According to ML-r2SCAN, germanium-silicon-tellurium glass (42 at.% Ge, 18 at.% Si and 40 at.% Te) (remark: a learned potential made the glass) has a total dielectric constant (electronic + ionic) of 20.6. At the ML-r2SCAN level, amorphous Sb63Ag18Zn10Cu9 oxide (remark: a learned potential made the glass) shows a total dielectric constant (electronic + ionic) of 16.3. At the ML-r2SCAN level, Ta-doped ZrO$_{2}$ glass (3 cation % Ta) (remark: a learned potential made the glass) shows a total dielectric constant (electronic + ionic) of 24.3. According to ML-r2SCAN, tungsten-arsenic-antimony-sulfur glass (14 at.% W, 47 at.% As, 26 at.% Sb and 13 at.% S) (remark: a learned potential made the glass) has a total dielectric constant (electronic + ionic) of 24.2. At the ML-r2SCAN level, IGZO glass (In:Ga:Zn = 59:21:20) (remark: a learned potential made the glass) shows a total dielectric constant (electronic + ionic) of 14.8. At the ML-r2SCAN level, amorphous H51Al23C11N15 at 1.831 g/cm³ (remark: a learned potential made the glass) shows a total dielectric constant (electronic + ionic) of 5.85. According to ML-r2SCAN, Si$_{27.5}$Y$_{7.7}$Ti$_{5.3}$O$_{24.4}$N$_{35.1}$ glass (remark: a learned potential made the glass) has a total dielectric constant (electronic + ionic) of 12.2. At the ML-r2SCAN level, Si$_{24.4}$Al$_{14.4}$Ba$_{4.8}$O$_{19.2}$N$_{37.3}$ glass (remark: a learned potential made the glass) shows a total dielectric constant (electronic + ionic) of 9.5. At the ML-r2SCAN level, amorphous Zn67Hf26Ga7 oxide (remark: a learned potential made the glass) shows a total dielectric constant (electronic + ionic) of 15.0. At the ML-r2SCAN level, Sn-Zn-Si-O glass (cation ratio Sn:Zn:Si = 58:32:10) (remark: a learned potential made the glass) shows a total dielectric constant (electronic + ionic) of 13.5. According to ML-r2SCAN, yttrium-silicon-oxygen-hydrogen glass (20 at.% Y, 58 at.% Si, 6 at.% O and 16 at.% H, mass density 2.462 g cm⁻³) (remark: a learned potential made the glass) has a total dielectric constant (electronic + ionic) of 17.5. At the ML-r2SCAN level, germanium-phosphorus-selenium glass (38 at.% Ge, 41 at.% P and 21 at.% Se) (remark: a learned potential made the glass) shows a total dielectric constant (electronic + ionic) of 18.3.